Machine-learning estimates for real and hypothetical materials (not simulated directly).

K0.5Na0.5TaO3/Sr0.5Ca0.5TiO3 on SrTiO3(001) by an ML model of a dielectric-dependent hybrid+SOC (remark: this method failed a lab check) => electron barrier from the first layer into the second -0.01 eV
AuGaTe3 in P-1 by ML-r2SCAN => shear modulus 9.2 GPa
cubic CaTe(100)/hexagonal Na3As(0001) heterostructure, coincidence cell 2 by ML-r2SCAN+rVV10 with HSE06 band edges => valence offset (film less substrate) -0.68 eV
Al7Ta5 in P4/mmm, tetragonal, (001) slab by ML-r2SCAN => surface energy 1.40 J/m²
MgCoSbMo3O14 in P21 by ML-r2SCAN+U => estimated band gap 2.07 eV
Ac3Pu3TiMn3O20 in P21/m by ML-r2SCAN => hole mass 5.5 m_e
Cu2InAlTe4 in I-4, Mn on Al's site by an ML model of the study of a defect (r2SCAN+rVV10, against HSE06's band edges) (remark: further charges may be stable) => defect's formation energy in mid-gap, under the growth that favours it -0.11 eV
Ac3LaO6 in Cmc2_1, orthorhombic by ML-DD-r2SCANH with spin-orbit coupling => estimated band gap 5.60 eV
Mn3Tl2Rh2Au3I30 in P-1, triclinic by ML-HSE06 => estimated band gap 0.33 eV
DyInGa3 in Pmn21 by ML-r2SCAN (remark: 4f levels left out) => estimated band gap 0.00 eV
Sr2(NO3)(OH)3 in P-62m, hexagonal by ML-r2SCAN => mean lattice thermal conductivity with one isotope of each element at 300 K by the Boltzmann equation in r2SCAN 1.67 W/(m K)
β-AlIn0.5Ga0.5O3/β-Al0.25In0.5Ga1.25O3 on β-Ga2O3(−201) by an ML model of a dielectric-dependent hybrid+SOC (remark: this method failed a lab check) => electron barrier from the first layer into the second -0.33 eV
HfNbCu4S6 in C2/m, monoclinic, neutral vacancy on the Cu sublattice, Cu-rich limit by ML-r2SCAN+rVV10 => formation energy 0.16 eV
Dy8Tc16BiSb7 in P-6 by ML-r2SCAN => bulk modulus 146 GPa
cubic SrS(100) on top of orthorhombic NiSi(011) by ML-r2SCAN+rVV10 (remark: this method failed a lab check) => work of separation 0.95 J/m²
HfMoRe in Imma, orthorhombic, (010) slab by ML-r2SCAN => surface energy 3.04 J/m²
non-crystalline Ge26Si28S46 by ML-r2SCAN+D3 (remark: a learned potential made the glass) => formation energy -0.28 eV/atom
PtIr2Te6 in C2/m, monoclinic by ML-r2SCAN+rVV10 => estimated band gap 0.00 eV
BaPt2Zn2 in P3m1, trigonal by ML-r2SCAN => shear modulus 25.3 GPa
LuHfMgCO6 in R-3c by ML-HSE06 => electronic permittivity 3.48
Cs2SnP2 in Ibam, orthorhombic by ML-r2SCAN => mean linear thermal expansion at 300 K 23.3 ppm/K
Hg8Mn7FeO16 in P-1, triclinic by ML-r2SCAN+U => bulk modulus 74 GPa
amorphous Ge32Se39Te29 by ML-r2SCAN+D3 (remark: a learned potential made the glass) => formation energy -0.07 eV/atom
Ba2Ca2CuRh in P-3m1, (0001) surface by ML-r2SCAN => surface energy 0.28 J/m²
cubic AlSb(110) on top of tetragonal Sr4P2O(101) by ML-r2SCAN+rVV10 (remark: this method failed a lab check) => work of separation 0.92 J/m²
Ca3TaAs3O in Pnma, orthorhombic by ML-r2SCAN+rVV10 => mean lattice thermal conductivity with one isotope of each element at 300 K by the Boltzmann equation in r2SCAN 3.8 W/(m K)
Y7Lu2ZrS6 in P422, tetragonal, (101) slab by ML-r2SCAN+rVV10 => surface energy 1.22 J/m²
amorphous Mo59B41 by ML-r2SCAN (remark: a learned potential made the glass) => density 8.58 g/cm³
Sn2SiO6 in P4_2/mnm, tetragonal by ML-r2SCAN+rVV10 and HSE06 => static dielectric constant 11.6
non-crystalline (PbO)0.667(Ta2O5)0.333 by ML-r2SCAN with HSE06's shift (remark: a learned potential made the glass; this method failed a lab check) => estimated Tauc gap 3.89 eV
cubic CdS(110) on top of cubic Ca4Al6O13(100) by ML-r2SCAN+rVV10 (remark: this method failed a lab check) => work of separation 0.75 J/m²
Ca4Ga2As2S3 in R-3m by ML-r2SCAN+rVV10 => mean lattice thermal conductivity with one isotope of each element at 300 K by the Boltzmann equation in r2SCAN 6.6 W/(m K)